Rough figures, taken from calculations and perturbed at random

* 4H-silicon carbide, Si-on-C antisite next to Si-site vanadium: approximate DFT-HSE06 binding energy (positive if they attract) (Si_C(+1) + vanadium_Si(+1) → Si_C–vanadium_Si(+2)) 1.36 eV
* monoclinic hafnium dioxide (space group P2$_1$/c), Sc-Si pair (Sc$_\text{Hf}$–Si$_\text{Hf}$): approximate DFT-HSE06 binding energy (positive if they attract) (Sc_Hf(-1) + Si_Hf(0) → Sc_Hf–Si_Hf(-1)) 0.15 eV
* 2H-molybdenum(IV) sulfide, N-vacancy pair (N$_\text{S}$–V$_\text{S}$): approximate DFT-HSE06 binding energy (positive if they attract) (N_S(0) + v_S(0) → N_S–v_S(0)) 0.99 eV
* zinc-blende ZnS (space group F-43m), Al on Zn's site next to a vacancy of S: approximate DFT-HSE06 binding energy (positive if they attract) (Al_Zn(+1) + v_S(-2) → Al_Zn–v_S(-1)) 0.87 eV
* α-aluminium oxide (space group R$\bar{3}$c), Ti-Zn pair (Ti$_\text{Al}$–Zn$_\text{Al}$): approximate DFT-HSE06 binding energy (positive if they attract) (Ti_Al(-1) + Zn_Al(-1) → Ti_Al–Zn_Al(-2)) -0.31 eV
* InGaZnO4 (space group P2/m), Hf on In's site next to a vacancy of Ga, an ordered alloy: approximate DFT-HSE06 (remark: Hf_In–v_Ga can rearrange into a lower defect; v_Ga can rearrange into a lower defect) binding energy (positive if they attract) (Hf_In(+1) + v_Ga(-3) → Hf_In–v_Ga(-2)) 1.18 eV
* cubic Y2O3 (space group Ia-3), Al on Y's site next to N on O's site: approximate DFT-HSE06 binding energy (positive if they attract) (Al_Y(0) + N_O(+3) → Al_Y–N_O(+3)) 2.17 eV
* alpha-quartz silicon dioxide, C-Ga pair (C$_\text{O}$–Ga$_\text{Si}$): approximate DFT-HSE06 (remark: C_O–Ga_Si(+3) can rearrange into a lower defect; C_O–Ga_Si(+3) may not be converged; C_O–Ga_Si can rearrange into a lower defect; the host may rearrange around C_O–Ga_Si(+3)) binding energy (positive if they attract) (Fermi level at the valence band's top) 6.64 eV
* h-BN (space group P63/mmc), Si on B's site next to a vacancy of N: approximate DFT-HSE06 binding energy (positive if they attract) (Si_B(+1) + v_N(+1) → Si_B–v_N(+2)) 0.5 eV
* wurtzite gallium(III) nitride (space group P6$_3$mc), As-C pair (As$_\text{N}$–C$_\text{Ga}$): approximate DFT-HSE06 (remark: As_N–C_Ga(+1) can rearrange into a lower defect; As_N–C_Ga can rearrange into a lower defect) binding energy (positive if they attract) (between neutral defects) 1.63 eV
* bixbyite indium sesquioxide (space group Ia$\bar{3}$), Sn-W pair (Sn$_\text{In}$–W$_\text{In}$): approximate DFT-HSE06 binding energy (positive if they attract) (Sn_In(+1) + W_In(+3) + e⁻ → Sn_In–W_In(+3)) -0.44 eV
* zinc-blende aluminum arsenide, Te-H pair (Te$_\text{As}$–H$_\text{i}$): approximate DFT-HSE06 (remark: Te_As–H_i(+2) is lower with its parts further apart) binding energy (positive if they attract) (Te_As(+1) + H_i(+1) → Te_As–H_i(+2)) -0.34 eV
* rhombohedral lanthanum aluminum oxide, F-N pair (F$_\text{O}$–N$_\text{O}$): approximate DFT-HSE06 binding energy (positive if they attract) (F_O(+1) + N_O(+3) → F_O–N_O(+4)) -0.33 eV
* beta-gallia, N-vacancy pair (N$_\text{O}$–V$_\text{Ga}$): approximate DFT-HSE06 (remark: N_O–v_Ga can rearrange into a lower defect; v_Ga(+2) can rearrange into a lower defect; the host may rearrange around v_Ga(+2); v_Ga can rearrange into a lower defect) binding energy (positive if they attract) (Fermi level at the host's own trapped hole's level) 5.86 eV
* 2H-aluminum nitride, Zn-Zr pair (Zn$_\text{Al}$–Zr$_\text{Al}$): approximate DFT-HSE06 binding energy (positive if they attract) (Fermi level at mid-gap) 0.32 eV
* ordered Hf$_{0.5}$Zr$_{0.5}$O$_2$ (space group Pc), Y-Y pair (Y$_\text{Hf}$–Y$_\text{Zr}$), ordered alloy: approximate DFT-HSE06 binding energy (positive if they attract) (Y_Hf(0) + Y_Zr(0) → Y_Hf–Y_Zr(0)) 0.42 eV